Formula	Space group	Theory	Smallest principal Drude plasma energy ħω_p [eV]
trigonal Pd₁₆Ni₁₂CuSc₃Ca	P3m1, no. 156	ML-DFT (r2SCAN)	2.7
tetragonal Pt₁₇Sn₃Ag₅	P-4n2, no. 118	ML-DFT (r2SCAN)	2.7
tetragonal MgAu₄Sr₅	P4/mmm, no. 123	ML-DFT (r2SCAN)	4.6
rhombohedral TaCs₈S₆	R-3, no. 148	ML-r2SCAN+rVV10	0.3
monoclinic Sr₃La₆In₉SiAg₂Au₆	C2/m, no. 12	ML-DFT (r2SCAN)	1.9
tetragonal IPd₂Ca₂	P4/nmm, no. 129	ML-DFT (r2SCAN)	1.1
trigonal Al₄Zn₂HfSc	P3m1, no. 156	ML-DFT (r2SCAN)	3.5
FeRhN2	I-4m2	ML-DFT (r2SCAN)	2.6
Y2RuCuN	P4/mmm	ML-DFT (r2SCAN)	3.9
monoclinic SnGaLa₂	P2₁/m, no. 11	ML-DFT (r2SCAN)	1.4
La2PdCu6Ga3	P2/m	ML-DFT (r2SCAN)	3.6
tetragonal Al₄Ni₄Y₃N₃	I4/mmm, no. 139	ML-DFT (r2SCAN)	2.5
hexagonal GaTaHfC	P-6m2, no. 187	ML-DFT (r2SCAN)	3.2
orthorhombic GaZr₂Au₅	Immm, no. 71	ML-DFT (r2SCAN)	3.4
tetragonal Co₃Zr₂Sc	P4/mmm, no. 123	ML-DFT (r2SCAN)	4.1
LaCu3Co	P21/m	ML-DFT (r2SCAN)	2.2